Values estimated by a neural network for real and hypothetical materials (not first-principles results).

With ML-r2SCAN+rVV10, we obtain for NpN4 (space group P4/mcc) a reflectance trough wavelength of 498 nm.
With ML-r2SCAN, we obtain for BaRhMgGa₂ (space group P4/nmm) a reflectance trough wavelength of 468 nm.
Calculations on NiRuS₆ (space group P4/mmm) with ML-r2SCAN yield a reflectance trough wavelength of 497 nm.
Calculations on Y₅CaRh₆ (space group Cmmm) with ML-r2SCAN yield a reflectance trough wavelength of 439 nm.